ML-r2SCAN predicts that Ce₂Ti₂O₅Se₂ (space group #139) (remark: without LO-TO splitting) has a top optical phonon of 822 cm-1.

ML-HSE06 gives Ca₇Ag₈Be(AsO₄)₈ (space group #1) an estimated band gap of 3.07 eV.

ML-r2SCAN gives a neutral O monovacancy (V_O) in La₃GaO₆ (space group #36) (oxygen chemical potential at its upper limit) a defect formation energy of 4.94 eV.

ML-HSE06 gives Ba₄Ca₂As₃N₃O₉ (space group #2) an electronic permittivity of 3.51.

ML-r2SCAN+rVV10 gives HgZnGeS4 (space group I-4) a shear modulus of 21.8 GPa.

ML-r2SCAN+rVV10 with HSE06 band edges gives C(111) (Fd3̄m) covered by Bi₂Ru₂O₇(111) (Fd3̄m) (remark: this method failed a lab check) an electron barrier of 4.04 eV.

ML-r2SCAN with HSE06 band edges gives Nb at the Si position (Nb_Si) in y-Y₂Si₂O₇ (remark: further charges may be stable) a transition level above valence band (0/-1) of 5.52 eV.

ML-r2SCAN+rVV10 predicts that RbNa₂AgS₂ (space group #121) has a static permittivity of 7.9.

ML-r2SCAN predicts that FeCo₅As₃P₃ (space group #127) has a shear modulus of 89 GPa.

an ML model of the study of adsorption in HSE06 (starting from r2SCAN's structures) gives the (102) surface of SrLa3Au4 (space group P4/mmm) an adsorption energy of H by HSE06 of -0.52 eV.

ML-r2SCAN+rVV10 with HSE06 band edges predicts that the KBr(110) (rock salt type)–Ta(110) interface has an electron barrier of 1.43 eV.

ML-r2SCAN predicts that amorphous Si₀.₅₉Mg₀.₂₈B₀.₁₃O₁.₆₅₅ (remark: a learned potential made the glass) has a static dielectric constant of 5.35.

ML-r2SCAN predicts that Cd2CaS3F2 (space group Pnma) has a static permittivity of 11.6.

an ML model of a dielectric-dependent hybrid with spin–orbit coupling gives β-Al1.5Ga0.5O3/β-Ga2O3 on β-Ga2O3(010) (remark: this method failed a lab check) a hole barrier from the first layer into the second of -0.12 eV.

ML-PBEsol predicts that Pd₂MnSb (space group #194) has a phonon-limited resistivity at 300 K of 22.2 μΩ cm.

ML-r2SCAN gives the (010) surface of Y2Mn4Si3N3 (space group Cmcm) a surface energy of 1.56 J/m2.

ML-r2SCAN with HSE06 band edges predicts that Zr2Rh on AlGaN2(10-10) (remark: this method failed a lab check) has an electron barrier of 1.62 eV.

ML-PBEsol predicts that Nb₃CSb (space group #63) has a phonon-limited resistivity at 300 K of 47 μΩ cm.

ML-r2SCAN+rVV10 with HSE06 band edges gives the Pd(110)/ML SnSe₂ contact (remark: this method failed a lab check) an electron barrier of 0.18 eV.

ML-r2SCAN+U predicts that CIr₂O₆ (space group #2) has a bulk modulus of 102 GPa.

ML-r2SCAN+rVV10 gives amorphous Ge₀.₅₁Ba₀.₂₆Ca₀.₂₃O₁.₅₁ (remark: a learned potential made the glass) a Young's modulus of 57 GPa.

ML-r2SCAN with HSE06 band edges predicts that As at the Si position (As_Si) in La₂SiO₅ (space group #14) (defect formation energy minimized over growth conditions) (remark: further charges may be stable) has a formation energy with Fermi level in mid gap of 0.58 eV.

ML-r2SCAN with HSE06 band edges gives Li at the Ca position (Li_Ca) in orthorhombic perovskite KCaF₃ (remark: further charges may be stable) a transition level above valence band (0/-1) of 2.81 eV.

ML-r2SCAN+rVV10 with HSE06 band edges gives Sm₂O₂Te(101) (I4/mmm) covered by VP(101̄0) (P6₃/mmc) (remark: this method failed a lab check; 4f levels left out) an electron barrier of 1.97 eV.

ML-r2SCAN gives YSc₃C₃ (space group #161) (temperature: 300 K) an isotopically pure lattice thermal conductivity of 6.7 W/(m K).

ML-r2SCAN+rVV10 predicts that Cs₅KH₆ (space group #12) has an energy of formation of -0.27 eV/atom.

ML-r2SCAN+rVV10 gives a (100)-oriented Sr₂Hf₃ZrSn₂Se₁₂ surface (space group #62) an ionization energy of 5.07 eV.

ML-r2SCAN gives Rb₂SnF₆ (space group #164) an energy of formation of -3.02 eV/atom.

ML-r2SCAN predicts that ZrC on 6H-SiC(0001) has an interface energy of 1.92 J/m².

ML-r2SCAN+rVV10 with HSE06 band edges gives SrGd₂O₄(001) (Pnma) deposited on La₂Si₂O₇(011) (P2₁/c) (remark: 4f levels left out) a valence offset (film less substrate) of 0.58 eV.

ML-r2SCAN gives the AlP(110)/TaB₂ interface an interface energy of 1.24 J/m².

ML-r2SCAN gives a crystalline MoScN₂/amorphous SiO₂ gate stack (remark: a learned potential made the glass) a unrelaxed work of separation of 1.02 J/m².